A fitted model's guesses for possibly hypothetical materials (not simulated directly)

[ML-r²SCAN+rVV10] LiPbScO4 [Imma], (110) surface: VBM depth below vacuum = 6.29 eV
[ML-r²SCAN+rVV10] Cs2Se [P63/mmc], (0001) surface: VBM depth below vacuum = 2.25 eV
[ML-r²SCAN+rVV10] C14H12F2N4O4 [Cc], (31-1) surface: VBM depth below vacuum = 5.98 eV
[ML-r²SCAN+rVV10] RbScS2 [R-3m], (10-17) surface: VBM depth below vacuum = 4.35 eV
[ML-r²SCAN+rVV10] AgGa2AsS2 [I-4m2], (001) surface: VBM depth below vacuum = 5.13 eV
[ML-r²SCAN] Na6ZnCl8 [Fm-3m], (111) surface: VBM depth below vacuum = 6.76 eV
[ML-r²SCAN] Cd2Ge2Sb3P [C2], (101) surface: VBM depth below vacuum = 4.85 eV
[ML-r²SCAN+rVV10] SrDy4Zn3Se2O8 [C2], (010) surface (remark: 4f levels left out): VBM depth below vacuum = 4.88 eV